Learned estimates of DFT results for materials that may not exist.

C3H3N3Te3 (P-1) by ML-r2SCAN+rVV10 shifted to the HSE06 gap -> onset of direct absorption at 1 per μm 1.75 eV
Na2SrNpF8 (I-4m2) by ML-r2SCAN shifted to the HSE06 gap -> refractive index at 589 nm 1.48
Ca2Sn7Ga (P-4m2) by ML-r2SCAN meta-GGA -> cohesive energy 3.15 eV/atom
ScIrCuSn (F4̄3m, #216) by ML-r2SCAN meta-GGA -> interband ε2 (0.75 eV) 13.4
Zn₆In (R3̄m, #166) by ML-r2SCAN meta-GGA -> colour CIELAB (L*) 93.5
K₂MnBr₄ (P2₁/m, #11) by ML-r2SCAN+U+rVV10 shifted to the HSE06 gap -> refractive index at long wavelengths 1.70
Ba₂YInS₅ (Cmc2₁, #36) by ML-r2SCAN meta-GGA -> electron Frohlich coupling 1.47
ScGaO3 (P63/mmc) by ML-r2SCAN meta-GGA -> electron polaron mass 0.58 m_e
LaPr₃Ag₁₂S₁₂ (P2₁/c, #14), at 300 K by ML-r2SCAN meta-GGA -> isochoric heat capacity 1.82 MJ/(m³ K)
Ca₂ZrO₄ (Imma, #74) by ML-r2SCAN meta-GGA -> hole polaron binding 316 meV
Ru5Y (P-62m), (10-10) surface by ML-r2SCAN meta-GGA -> tensile surface stress averaged over directions 2.37 N/m
Y₃SBr₇ (P3m1, #156) by ML-r2SCAN+rVV10 shifted to the HSE06 gap -> direct absorption at 589 nm 0.0 per μm
PdSe2 (Aea2) by ML-r2SCAN and r2SCAN+rVV10 -> reflectance below the gap 0.339
C₁₄H₁₄AgN₅O₃ (Cm, #8) by ML-r2SCAN meta-GGA -> gap slope with pressure -91 meV/GPa
Rb₂GaF₅ (P4/mmm, #123) by ML-r2SCAN shifted to the HSE06 gap -> birefringence at long wavelengths 0.0067
Ca₂Ag₂Zn (C2/m, #12) by ML-r2SCAN meta-GGA -> resistivity times mean free path along best axis 14.4 ×10⁻¹⁶ Ω m²
Al3Sc(111) on Ta3N5(011) (pseudobrookite structure) by ML-r2SCAN+rVV10 (remark: this method failed a lab check) -> work of adhesion (at most twice the metal's surface energy) 1.59 J/m²
Fe₇Pt₈Al₈ (F4̄3m, #216) by ML-r2SCAN meta-GGA -> lead of parallel spins over the best other order 23 meV per magnetic atom
La₄Al₄Fe₃Pd₃Au₂ (Cmm2, #35) by ML-r2SCAN meta-GGA -> elastic constant (C12) 65 GPa
DyZrPb (P4/nmm) by ML-r2SCAN meta-GGA -> unscreened plasma energy of free electrons 2.86 eV
BaTlAg₄₇GeS₂₇ (Amm2, #38) by ML-r2SCAN meta-GGA -> vibrational free energy (50 K) 22.2 meV/atom
Zr₂N (R3̄m, #166) by ML-r2SCAN meta-GGA -> plasmonic quality −ε1/ε2 at 633 nm 0.08
tetragonal Na₃PaF₈(001) covered by hexagonal Lu(101̄0) by ML-r2SCAN+rVV10 -> interface dipole 1.10 eV
TlLaO₃ (Pnma, #62) by ML-r2SCAN+U -> elastic constant (C12) 103 GPa
Y₃Au₄Co₇ (P3̄m1, #164) by ML-r2SCAN meta-GGA -> lowest plasmon 12.1 eV
SrLi₆Zn₄Ag₂Sn₈ (P4̄2m, #111) by ML-r2SCAN meta-GGA -> elastic constant (C66) 27.2 GPa
Ag₂CoGeS₄ (I4̄2m, #121), at 300 K by ML-r2SCAN meta-GGA -> isochoric heat capacity 1.79 MJ/(m³ K)
Ca₃Hf₂TiO₉ (P3̄m1, #164) by ML-r2SCAN + spin-orbit coupling -> conduction spin splitting 0.0 meV
Zr₂Cu₂Sc (Immm, #71) by ML-r2SCAN meta-GGA -> least unscreened plasma energy over polarisations 2.73 eV
Ti₂Nb₃Tl₄Pd₉S₈ (R3, #146) by ML-r2SCAN+rVV10 -> universal anisotropy index 0.70
Na₁₇H₁₃ClAs₂O (P1̄, #2) by ML-r2SCAN+rVV10 shifted to the HSE06 gap -> onset of direct absorption at 1 per μm 1.97 eV
Hg₄B₆O₁₂Se (P1, #1), at 300 K by ML-r2SCAN meta-GGA -> heat capacity weighted anharmonic linewidth percent of frequency 2.70